ML estimates for known or invented materials (not calculations)

TcAg<sub>7</sub>B<sub>7</sub>SeS<sub>15</sub> [Pna2<sub>1</sub>] was studied in ML-r2SCAN meta-GGA, where its ε<sub>elec</sub> from r2SCAN equals 7.75.
Within ML-HSE06+D3, LuAlP<sub>2</sub> [I-42d] is found to have an optical dielectric constant of 7.99.
Within ML-r²SCAN+U and HSE06, nickel orthovanadate [P2<sub>1</sub>/c] is found to have an optical dielectric constant of 4.50.
Within ML-HSE06 hybrid DFT, C12H16Br2CuN2O3 [P-1] is found to have an optical dielectric constant of 2.90.
Within ML-r²SCAN and r²SCAN+rVV10, C<sub>8</sub>H<sub>7</sub>N<sub>3</sub>O<sub>4</sub> [P-1] is found to have an optical dielectric constant of 3.14.
Mg<sub>2</sub>AlO<sub>2</sub>N [Cmc2<sub>1</sub>] was studied in ML-r2SCAN meta-GGA, where its optical dielectric constant equals 3.24.
TbHoTi<sub>2</sub>Se<sub>2</sub>O<sub>5</sub> [P-1] was studied in ML-HSE06 hybrid DFT, where its optical dielectric constant equals 6.04.
Ca9Si7W2N17 [Pmna] was studied in ML-r2SCAN meta-GGA, where its ε<sub>elec</sub> from r2SCAN equals 5.89.
Within ML-HSE06 hybrid DFT, Ca<sub>2</sub>ScGaS<sub>5</sub> [Cmc2<sub>1</sub>] is found to have an optical dielectric constant of 5.47.
Within ML-HSE06 hybrid DFT, CoHf2O5 [P63/mmc] is found to have an optical dielectric constant of 4.01.
HgBe4Te5 [I-4m2] was studied in ML-PBEsol+U, on the structure from r²SCAN+rVV10, where its optical dielectric constant equals 8.4.
Within ML-r2SCAN meta-GGA, FrGdO<sub>2</sub> [R-3m] is found to have an optical dielectric constant of 4.12.
Within ML-r²SCAN+U and HSE06, MoTaO<sub>4</sub> [Cmcm] is found to have an optical dielectric constant of 5.15.
Within ML-r²SCAN and HSE06, NbO(AsO4) [P212121] is found to have an optical dielectric constant of 3.59.
Within ML-r2SCAN meta-GGA, CsIn(SO4)2 [R-3c] is found to have an optical dielectric constant of 2.48.
Within ML-r2SCAN meta-GGA, manganese(II) orthogermanate [I-42d] is found to have an ε<sub>elec</sub> from r2SCAN of 3.55.
Sr<sub>6</sub>CoN<sub>5</sub> [P6<sub>3</sub>/mcm] was studied in ML-HSE06 hybrid DFT, where its optical dielectric constant equals 5.34.
Within ML-HSE06 hybrid DFT, AlGa<sub>4</sub>B<sub>3</sub>O<sub>12</sub> [Ima2] is found to have an optical dielectric constant of 3.18.
LaMoO<sub>4</sub> [I4<sub>1</sub>/a] was studied in ML-r²SCAN+U and HSE06, where its optical dielectric constant equals 4.47.
HgInAsS [R3m] was studied in ML-r2SCAN meta-GGA, where its optical dielectric constant equals 12.0.
Mg7Sb29AsP28Se10 [P-1] was studied in ML-r2SCAN meta-GGA, where its ε<sub>elec</sub> from r2SCAN equals 13.5.
PtPb<sub>3</sub>SO<sub>3</sub> [C2/c] was studied in ML-r2SCAN meta-GGA, where its ε<sub>elec</sub> from r2SCAN equals 8.2.
Within ML-r2SCAN meta-GGA, Fe<sub>3</sub>As<sub>4</sub>P<sub>3</sub>RhS [P2<sub>1</sub>3] is found to have an optical dielectric constant of 23.1.
Within ML-HSE06 hybrid DFT, K<sub>3</sub>V<sub>2</sub>MoO<sub>8</sub> [Pmma] is found to have an optical dielectric constant of 3.84.